Estimates for ideal, clean interfaces

estimated r2SCAN+rVV10 run on CaAg(010) [Cmcm]/Sr3Ti2O7(001) [I4/mmm] (remark: this method failed a lab check: work of separation) finished: work of separation = 1.11 J/m²
estimated r2SCAN+rVV10 run on PrHg(111) [Pm-3m]/titanium(0001) [P63/mmc] finished: work of separation = 2.61 J/m²
estimated r2SCAN+rVV10 run on Ni3Ge(111) [Pm-3m]/aluminum antimonide (111)A [F-43m] (remark: this method failed a lab check: work of separation) finished: work of separation = 1.93 J/m²
estimated r2SCAN+rVV10 run on Cu3Au(100) [Pm-3m]/Pd3S(110) [Cmcm] finished: work of separation = 3.01 J/m²
estimated r2SCAN+rVV10 run on bismuth ruthenate (100) [Fd-3m]/manganese sulfide (100) [Fm-3m] (remark: this method failed a lab check: work of separation) finished: work of separation = 1.2 J/m²
estimated r2SCAN+rVV10 run on terbium(0001) [P63/mmc]/RbLaO2(0001) [R-3m] (remark: this method failed a lab check: work of separation) finished: work of separation = 0.13 J/m²
estimated r2SCAN+rVV10 run on Fm-3m NdTe(100) on Fm-3m Ir(111) finished: work of separation = 2.73 J/m²
estimated r2SCAN+rVV10 run on tetrairon nitride (100) [Pm-3m]/chromium monoboride (111) [Cmcm] finished: work of separation = 5.02 J/m²
estimated r2SCAN+rVV10 run on SrAg5(0001) [P6/mmm]/indium bismuthide (102) [P4/nmm] finished: work of separation = 1.27 J/m²
estimated r2SCAN+rVV10 run on Nb3Au(111) [Pm-3n]/iron platinum (100) [P4/mmm] finished: work of separation = 4.98 J/m²
estimated r2SCAN+rVV10 run on Pm-3m ZrIr3(111) on P-6m2 NbN(10-10) finished: work of separation = 3.06 J/m²
estimated r2SCAN+rVV10 run on strontium(001)–diniobium carbide (0001) interface (remark: this method has passed no lab check, and failed one on pairs that react) finished: work of separation = 1.83 J/m²
estimated r2SCAN+rVV10 run on zirconium carbide (100) [Fm-3m]/yttrium sesquicarbide (110) [I-43d] finished: work of separation = 2.19 J/m²
estimated r2SCAN+rVV10 run on PtSb(10-10) [P63/mmc]/SrTiN2(001) [P4/nmm] (remark: this method failed a lab check: work of separation) finished: work of separation = 0.69 J/m²
estimated r2SCAN+rVV10 run on niobium(110) [Im-3m]/zirconium dihydride (112) [I4/mmm] finished: work of separation = 2.73 J/m²
estimated r2SCAN+rVV10 run on La(001) on V2C(111) (ζ-Fe2N structure) (remark: this method has passed no lab check, and failed one on pairs that react) finished: work of separation = 2.86 J/m²
estimated r2SCAN+rVV10 run on R-3m GeSb2Te4(0001) on P21/m PbTi3O7(001) finished: work of separation = 0.3 J/m²
estimated r2SCAN+rVV10 run on TbHg(110) [Pm-3m]/cesium oxide (0001) [R-3m] (remark: this method failed a lab check: work of separation) finished: work of separation = 0.42 J/m²
estimated r2SCAN+rVV10 run on MnPd(101) [P4/mmm]/chromium(110) [Im-3m] finished: work of separation = 3.5 J/m²
estimated r2SCAN+rVV10 run on CoPt(001) [P4/mmm]/YRh2(111) [Fd-3m] finished: work of separation = 3.77 J/m²
estimated r2SCAN+rVV10 run on LuRh2(111) [Fd-3m]/HfPdSn(100) [F-43m] (remark: this method failed a lab check: work of separation) finished: work of separation = 3.63 J/m²
estimated r2SCAN+rVV10 run on YGe3(010) [Cmcm]/SrGa4(112) [I4/mmm] finished: work of separation = 1.62 J/m²
estimated r2SCAN+rVV10 run on indium(101)–boron oxide (01−11) interface (remark: this method failed a lab check: a work of adhesion's change between two substrates) finished: work of separation = 0.24 J/m²
estimated r2SCAN+rVV10 run on CoPt(001) [P4/mmm]/Y5Ge3(10-10) [P63/mcm] finished: work of separation = 3.88 J/m²
estimated r2SCAN+rVV10 run on ScNiBi(100) [F-43m]/SnF3(100) [Fm-3m] finished: work of separation = 1 J/m²
estimated r2SCAN+rVV10 run on Al3Sc(111)–titanium monoboride (101) interface (remark: this method has passed no lab check, and failed one on pairs that react) finished: work of separation = 3.29 J/m²
estimated r2SCAN+rVV10 run on strontium hydride chloride (001) [P4/nmm]/lithium niobite (0001) [P63/mmc] finished: work of separation = 0.26 J/m²
estimated r2SCAN+rVV10 run on tantalum hemicarbide (0001) [P-3m1]/yttrium disilicide (103) [I41/amd] finished: work of separation = 3.81 J/m²
estimated r2SCAN+rVV10 run on R-3c NdAlO3(0001) on Fm-3m LaN(100) finished: work of separation = 0.98 J/m²
estimated r2SCAN+rVV10 run on discandium carbide (01-11) [P-3m1]/V3B2(100) [P4/mbm] finished: work of separation = 3.41 J/m²
estimated r2SCAN+rVV10 run on Cmcm Zr3AlN(010) on I4/mmm MoSi2(001) finished: work of separation = 4.17 J/m²
estimated r2SCAN+rVV10 run on cobalt monosilicide (111) [P213]/platinum(111) [Fm-3m] finished: work of separation = 4.26 J/m²